Estimated by a model fitted to DFT

{"formula": "P3_121 BaZnO2 (01-12) grown on Pm-3m BaSnO3 (100)", "xc": "ML-predicted r2SCAN+rVV10", "ideal work of separation [J/m2]": 1.94}